Approximate values: calculated results with some random noise added.

For the shift of the electron barrier for P for Si in plane 2 (site 1, with 1 Ti and 4 Si as neighbours) at a contact of amorphous Ti0.50Si0.50 on Si, sample 7, the approximate r2SCAN (VASP, relaxed) value is -0.1 eV.
System: S in place of As at the interface of Al0.5Ga0.5As on GaAs(001) (1.56×10¹⁴ per cm²); functional: approximate HSE; partition energy (inside Al0.5Ga0.5As less inside GaAs): -0.1 eV.
For a complex of F incorporated on the O sublattice and Al incorporated on the Sn sublattice (FO–AlSn) in rutile tin(IV) oxide, the approximate HSE transition level above valence band (+1/0) is about 0.7 eV.
Approximate r²SCAN predicts the migration barrier (in all three dimensions) for C diffusing interstitially in zinc blende aluminium arsenide (F-43m, no. 216, charge state 0, unpaired electrons: 2) (remark: The search reached its limit of time before it had tried every likely hop, so a lower path is likelier than usual; If the spin changes on the way, to 0 unpaired electrons, the barrier in r2SCAN could be as low as 0.93 eV; If the spin changes on the way, to 0 unpaired electrons, the barrier in HSE06 could be as low as 0.80 eV) to be about 1.21 eV.
The value we adopt for the approximate r2SCAN+rVV10 with HSE06 band edges electron barrier of a PdTe(0001) contact to tetragonal HfO2(101) (remark: this method failed a lab check: a barrier's change between two metals on one substrate) is about 3.02 eV.
Within approximate r2SCAN with HSE06 band edges, the hole barrier for crystalline Ti3TaC4/a-HfSiO4, with 2 O/nm² at the interface (remark: a learned potential made the glass; doubtful) comes to about 4.61 eV.
For aluminum substituted for gallium or indium at the interface between In0.25Ga0.75N and the GaN(0001) substrate (0.71×10¹⁴ per cm²), the approximate r²SCAN segregation energy (from the interior of GaN) is -0.05 eV.
When a complex of Hf incorporated on the Al sublattice and Ge incorporated on the Al sublattice (HfAl–GeAl) in α-aluminium oxide (remark: some electrons of Ge_Al–Hf_Al(-4) may be the host's own; Ge_Al–Hf_Al(-4) may not be converged; the host may rearrange around Ge_Al–Hf_Al(-4)) is treated with approximate PBE0, the transition level above valence band (-2/-4) is 8.33 eV.
